Surrogate-model predictions

estimated r²SCAN+rVV10 run on P6/mmm ZrB2(11-20)/P2_1/m NbSe3(10-1) stack finished: work of separation (WoS) = 1.32 J/m^2
estimated r²SCAN+rVV10 run on Pm-3m HfIr3(111)/Fm-3m Pt(100) stack finished: work of separation (WoS) = 5.01 J/m^2
estimated r²SCAN+rVV10 run on Fm-3m TiC(100) on P63/mmc Cd(10-10) finished: work of separation (WoS) = 1.5 J/m^2
estimated r²SCAN+rVV10 run on Cmcm ScGe2(010)/Pm-3m LiTl(110) stack finished: work of separation (WoS) = 1.38 J/m^2
estimated r²SCAN+rVV10 run on P4/nmm TmOI(001)/P-3m1 CaCd2As2(0001) stack finished: work of separation (WoS) = 0.33 J/m^2
estimated r²SCAN+rVV10 run on P6_3/mmc Hf2S(0001)/Fm-3m TiN(100) stack finished: work of separation (WoS) = 3.15 J/m^2
estimated r²SCAN+rVV10 run on P4/mbm Mo3B2(100)/I4_1/amd HfSiO4(110) stack (remark: this method failed a lab check: work of separation) finished: work of separation (WoS) = 1.42 J/m^2
estimated r²SCAN+rVV10 run on Fd-3m Si(100)/P-43m Cu3TaSe4(100) stack finished: work of separation (WoS) = 0.73 J/m^2
estimated r²SCAN+rVV10 run on R-3m KHoS2(10-14)/P-4m2 CdZnTe2(112) [zincblende (110)] stack finished: work of separation (WoS) = 0.44 J/m^2
estimated r²SCAN+rVV10 run on Pb(111) on CaZrO3(001) (orthorhombic perovskite structure) (remark: this method failed a lab check: a work of adhesion's change between two substrates) finished: interfacial cleavage energy = 0.53 J/m^2
estimated r²SCAN+rVV10 run on P4/mmm CoPt(001)/Pm-3m SrMnO3(111) stack (remark: this method failed a lab check: work of separation) finished: work of separation (WoS) = 2.62 J/m^2
estimated r²SCAN+rVV10 run on Cu(001) on WO3(010) (monoclinic tungsten trioxide structure) (remark: this method failed a lab check: a work of adhesion's change between two substrates) finished: interfacial cleavage energy = 0.86 J/m^2
estimated r²SCAN+rVV10 run on Pm-3m VRh3(111)/P6/mmm SrPd5(10-10) stack finished: work of separation (WoS) = 3.83 J/m^2
estimated r²SCAN+rVV10 run on P63/mmc Ru(0001) on I4/mmm Ba4Sb2O(101) (remark: this method failed a lab check: work of separation) finished: work of separation (WoS) = 1.69 J/m^2
estimated r²SCAN+rVV10 run on F-43m HoAuSn(110)/P6_3/mmc BN(0001) stack finished: work of separation (WoS) = 0.35 J/m^2
estimated r²SCAN+rVV10 run on Fm-3m Co2MnAl(100)/Fm-3m LiF(100) stack (remark: this method failed a lab check: work of separation) finished: work of separation (WoS) = 0.69 J/m^2
estimated r²SCAN+rVV10 run on P63/mmc Er(0001) on F-43m AlP(110) (remark: this method failed a lab check: work of separation) finished: work of separation (WoS) = 2.44 J/m^2
estimated r²SCAN+rVV10 run on TiN(001) bonded to andalusite-structured Al2SiO5(001) (remark: this method failed a lab check: a work of adhesion's change between two substrates) finished: interfacial cleavage energy = 0.91 J/m^2
estimated r²SCAN+rVV10 run on Pm-3m ZrIr3(111) on Pm-3m NdCd(111) finished: work of separation (WoS) = 3.72 J/m^2
estimated r²SCAN+rVV10 run on Cmcm CaAg(001)/Cmcm ZrGe2(010) stack finished: work of separation (WoS) = 2.27 J/m^2
estimated r²SCAN+rVV10 run on P4/mmm MnIr(110)/R-3m RbSmS2(10-11) stack (remark: this method failed a lab check: work of separation) finished: work of separation (WoS) = 1.31 J/m^2
estimated r²SCAN+rVV10 run on P63/mmc K3As(10-10) on F-43m AlAs(110) finished: work of separation (WoS) = 0.39 J/m^2
estimated r²SCAN+rVV10 run on Co(0001) bonded to N-terminated ε-Fe2N-structured Ta2N(11−21) (remark: this method has passed no lab check, and failed one on pairs that react) finished: interfacial cleavage energy = 3.13 J/m^2
estimated r²SCAN+rVV10 run on P6_3/mmc VP(10-10)/Pmn2_1 Cu2MgSiSe4(010) stack (remark: this method failed a lab check: work of separation) finished: work of separation (WoS) = 0.93 J/m^2
estimated r²SCAN+rVV10 run on Cr(110) bonded to anti-anatase-structured Mo2N(001) (remark: this method has passed no lab check, and failed one on pairs that react) finished: interfacial cleavage energy = 3.97 J/m^2
estimated r²SCAN+rVV10 run on Ag(111) bonded to aluminium diboride-structured ScB2(10−11) (remark: this method has passed no lab check, and failed one on pairs that react) finished: interfacial cleavage energy = 2.04 J/m^2
estimated r²SCAN+rVV10 run on Fm-3m Ac(111)/Pm-3m TbHg(100) stack finished: work of separation (WoS) = 2.06 J/m^2
estimated r²SCAN+rVV10 run on P4/mmm MnIr(110)/I4/mmm WSi2(001) stack finished: work of separation (WoS) = 4.32 J/m^2
estimated r²SCAN+rVV10 run on P42/mnm RuO2(100) on P4/mmm MnGa(001) finished: work of separation (WoS) = 4.14 J/m^2
estimated r²SCAN+rVV10 run on Fm-3m HoAs(100)/Cmcm Nb2B3(010) stack finished: work of separation (WoS) = 2.3 J/m^2
estimated r²SCAN+rVV10 run on I-42m Cu2ZnSiTe4(001)/Pnnm RuAs2(101) stack finished: work of separation (WoS) = 1.23 J/m^2
estimated r²SCAN+rVV10 run on R-3m MoB2(10-14) on Pm-3m HoTl(111) finished: work of separation (WoS) = 2.57 J/m^2